Estimates for ideal, clean interfaces

crystal & theory & remark & W$_{sep}$ [J/m²] \\
\hline
HgCdO$_{2}$ (11-1)/AgCu$_{2}$PS$_{4}$ (010) interface & estimated r²SCAN+rVV10 & - & 0.67 \\
W$_{2}$C (101)/TiN (100) interface & estimated r²SCAN+rVV10 & - & 3.28 \\
Au (100)/Ba$_{5}$Ta$_{4}$O$_{15}$ (0001) interface & estimated r²SCAN+rVV10 & this method failed a lab check: work of separation & 0.58 \\
Ni$_{2}$Si (101)/YbHg (100) interface & estimated r²SCAN+rVV10 & - & 2.97 \\
Bi$_{2}$O$_{2}$Te (103)/KMgF$_{3}$ (110) interface & estimated r²SCAN+rVV10 & - & 0.52 \\
Na (110)/LaBi (100) interface & estimated r²SCAN+rVV10 & - & 0.67 \\
SrCl$_{2}$ (111)/PbF$_{2}$ (111) interface & estimated r²SCAN+rVV10 & - & 0.52 \\
SrTiN$_{2}$ (001)/ScPdSb (100) interface & estimated r²SCAN+rVV10 & - & 0.94 \\
Immm RbO(013) on R-3m BaTiF6(11-20) & estimated r²SCAN+rVV10 & - & 0.29 \\
Pt (001)/ZrO$_{2}$ (111) (baddeleyite structure) & estimated r²SCAN+rVV10 & this method failed a lab check: a work of adhesion's change between two substrates & 1.34 \\
WP$_{2}$ (010)/LaMg (100) interface & estimated r²SCAN+rVV10 & - & 3.19 \\
TaSi$_{2}$ (0001)/SrF$_{2}$ (111) interface & estimated r²SCAN+rVV10 & this method failed a lab check: work of separation & 0.78 \\
BaSrTi$_{2}$O$_{6}$ (100) [perovskite (110)]/LaRhO$_{3}$ (001) interface & estimated r²SCAN+rVV10 & - & 2.03 \\
Si (100)/cubic LaAlO$_{3}$ (100) interface & estimated r²SCAN+rVV10 & - & 2.4 \\
TbHg (111)/hexagonal C (0001) interface & estimated r²SCAN+rVV10 & - & 0.95 \\
TiB$_{2}$ (10-11)/YGe (001) interface & estimated r²SCAN+rVV10 & - & 2.1 \\
NdHg (100)/Ru (0001) interface & estimated r²SCAN+rVV10 & - & 3.54 \\
TiAl (101)/GaN (11−20) (wurtzite structure) & estimated r²SCAN+rVV10 & this method failed its lab check & 2.69 \\
monoclinic MoO$_{2}$ (010)/Sc$_{2}$C (0001) interface & estimated r²SCAN+rVV10 & - & 3.93 \\
Y$_{2}$C (10-14)/PtTe$_{2}$ (0001) interface & estimated r²SCAN+rVV10 & - & 1.66 \\
RuAl (100)/Pd$_{2}$Ge (10-10) interface & estimated r²SCAN+rVV10 & - & 4.32 \\
BaAg$_{2}$ (121)/CsH (110) interface & estimated r²SCAN+rVV10 & this method failed a lab check: work of separation & 0.64 \\
RhTe (10-11)/Ru$_{5}$Si$_{3}$ (110) interface & estimated r²SCAN+rVV10 & - & 2.8 \\
TaRu (101)/SnO$_{2}$ (100) interface & estimated r²SCAN+rVV10 & this method failed a lab check: work of separation & 3.39 \\